Learned estimates of DFT results for possibly hypothetical materials (not simulated directly):

Crystal & Space group & System & Functional & Remark & Result \\
\hline
PbTiO3 & No. 99 & point defect Bi_Pb & ML-r2SCAN with HSE06 band edges & further charges may be stable & E(+/0) - E_VBM 2.81 eV \\
PbTiO3/KNb0.5Sb0.5O3 on Sr0.5Pb0.5SnO3(001) & - & - & an ML model of a dielectric-dependent hybrid+SOC & this method failed a lab check & band offset VBM(PbTiO3) − VBM(KNb0.5Sb0.5O3) 1.25 eV \\
ZrVSi in contact with AlN(000-1) & - & - & ML-r2SCAN with HSE06 band edges & this method failed a lab check & electron injection barrier 2.63 eV \\
Y3Pd4Zn7(001) surface & No. 12 & - & ML-r²SCAN & - & E_surf 1.23 J/m2 \\